Crystal & Method & Remark & Predicted gap with tail states [eV] \\
\hline
a-Si-Y-Sr-O-N (cation ratio Si:Y:Sr = 73:16:11, N/(N+O) = 0.3) & ML-r2SCAN & a learned potential made the glass & 3.60 \\
amorphous As oxynitride with 17% N & ML-r2SCAN & a learned potential made the glass & 2.62 \\